Estimates for ideal, clean interfaces

Within ML-r²SCAN+rVV10, tetragonal Sn(100) on top of orthorhombic Ba2ZnAs2(010) (remark: this method failed a lab check: work of separation) is found to have a work of separation of 0.92 J/m².

Ir(111) deposited on B-terminated MgB2(10−14) (aluminium diboride structure) was studied in ML-r²SCAN+rVV10 (remark: this method has passed no lab check, and failed one on pairs that react), where its work of separation equals 3.61 J/m².

Within ML-r²SCAN+rVV10, orthorhombic PdSi(111) on top of hexagonal AuSn(10-11) is found to have a work of separation of 1.89 J/m².

tetragonal TaTe4(110) on top of α-W(110) was studied in ML-r²SCAN+rVV10, where its work of separation equals 2.02 J/m².

α-Pt2Si(100) on top of hexagonal Hf(10-11) was studied in ML-r²SCAN+rVV10, where its work of separation equals 4.59 J/m².

Within ML-r²SCAN+rVV10, R-3c RhF3(0001) on Pnnm FeP2(010) is found to have a work of separation of 2.44 J/m².

Within ML-r²SCAN+rVV10, Pnma SnSe(100) on Pca21 HfO2(210) is found to have a work of separation of 0.67 J/m².

face-centered cubic Ag(110) on top of tetragonal Sr2TiO4(110) was studied in ML-r²SCAN+rVV10 (remark: this method failed a lab check: work of separation), where its work of separation equals 0.71 J/m².

Within ML-r²SCAN+rVV10, cubic LaPt2(111) on top of trigonal ZrS2(0001) (remark: this method failed a lab check: work of separation) is found to have a work of separation of 1.62 J/m².

I4/m Ti4O5(100) on I-42d MgSiAs2(110) was studied in ML-r²SCAN+rVV10 (remark: this method failed a lab check: work of separation), where its work of separation equals 1.4 J/m².

Within ML-r²SCAN+rVV10, tetragonal CoSn2(110) on top of TiO2(100) (P4_2/mnm) (remark: this method failed a lab check: work of separation) is found to have a work of separation of 0.51 J/m².

Within ML-r²SCAN+rVV10, rhombohedral BaSiF6(10-10) on top of tetragonal PtS(001) is found to have a work of separation of 0.37 J/m².

Within ML-r²SCAN+rVV10, B2 VTc(110) on top of orthorhombic ZrGe2(021) is found to have a work of separation of 3.47 J/m².

hcp Lu(10-11) on top of tetragonal NbTe4(100) was studied in ML-r²SCAN+rVV10, where its work of separation equals 2.48 J/m².

trigonal Cs2PtC2(11-20) on top of tetragonal Sr3SiO5(110) was studied in ML-r²SCAN+rVV10, where its work of separation equals 0.9 J/m².

Within ML-r²SCAN+rVV10, β-SiB3(100) on top of cubic GaSb(110) is found to have a work of separation of 2.16 J/m².